Estimates, from a fitted model

For each compound: ML-estimated formation enthalpy [eV/atom]; ML-estimated atomic volume Ω [Å³/atom]
USiW, -0.36 17.8